Surrogate-model predictions

Within ML-HSE06, the K_Hf substitutional defect and a single Re atom replacing Hf side by side in monoclinic HfO2 is found to have a stabilization energy of the pair in K_Hf(0) + Re_Hf(+3) → K_Hf–Re_Hf(+3) of 0.17 eV.
Within ML-HSE06, the Sn-on-Ga substitution and the Re_Ga substitutional defect on neighbouring sites in beta-Ga2O3 in C2/m is found to have an equilibrium binding energy at the host's own trapped hole's level of -1.86 eV.
Within surrogate HSE06, the nearest-neighbour pair of substitutional C on the Si site and the Pt-on-Si substitution in 3C-SiC is found to have a binding energy, neutral complex from neutral partners of 0.41 eV.
Within ML-estimated HSE06, Li at a site normally held by Zr immediately neighbouring Te at a site normally held by O in monoclinic ZrO2 is found to have a binding energy (positive if they attract) (Li_Zr(-1) + Te_O(+2) → Li_Zr–Te_O(+1)) of 4.6 eV.